Neural-network predictions (not simulated directly).

With ML-r²SCAN+rVV10, we obtain for the HfSiS/PtSe2 monolayer contact an unrelaxed work of separation W_sep of 0.30 J/m².